Surrogate-model predictions for materials that may not exist.

With ML-r2SCAN with HSE06's shift, we obtain for amorphous 49.1HfO2·17B2O3·24.6MgO·9.4SiO2 (remark: a learned potential made the glass; this method failed a lab check) an estimated Tauc gap of 5.92 eV. With ML-r2SCAN with HSE06's shift, we obtain for amorphous Sn9Ge26Se45S20 (remark: a learned potential made the glass; this method failed a lab check) an estimated Tauc gap of 1.48 eV. Calculations on amorphous W70Ge16B14 oxide with ML-r2SCAN with HSE06's shift (remark: a learned potential made the glass; this method failed a lab check) yield an estimated Tauc gap of 4.12 eV. Calculations on a-Ge34Sb15Te17Se34 with ML-r2SCAN with HSE06's shift (remark: a learned potential made the glass; this method failed a lab check) yield an estimated Tauc gap of 0.69 eV. With ML-r2SCAN with HSE06's shift, we obtain for amorphous Zr60Al37Ti3 oxide (remark: a learned potential made the glass; this method failed a lab check) an estimated Tauc gap of 4.89 eV. Calculations on a-(HfO2)0.87(Lu2O3)0.096(Al2O3)0.034 with ML-r2SCAN with HSE06's shift (remark: a learned potential made the glass; this method failed a lab check) yield an estimated Tauc gap of 5.51 eV. With ML-r2SCAN with HSE06's shift, we obtain for a-Si0.61B0.21Y0.18O1.358N0.298 (remark: a learned potential made the glass; this method failed a lab check) an estimated Tauc gap of 5.49 eV. With ML-r2SCAN with HSE06's shift, we obtain for a-Si0.46Al0.36Sr0.18O1.384N0.171 (remark: a learned potential made the glass; this method failed a lab check) an estimated Tauc gap of 5.70 eV. Calculations on amorphous Si91Mg9 oxide with ML-r2SCAN with HSE06's shift (remark: a learned potential made the glass; this method failed a lab check) yield an estimated Tauc gap of 7.26 eV. With ML-r2SCAN with HSE06's shift, we obtain for amorphous B49Si37Ba14 oxide (remark: a learned potential made the glass; this method failed a lab check) an estimated Tauc gap of 6.91 eV. With ML-r2SCAN with HSE06's shift, we obtain for amorphous Pb37Te31Si25C7 oxide (remark: a learned potential made the glass; this method failed a lab check) an estimated Tauc gap of 3.81 eV. Calculations on amorphous As19Lu57Se24 with ML-r2SCAN with HSE06's shift (remark: a learned potential made the glass; this method failed a lab check) yield an estimated Tauc gap of 2.44 eV.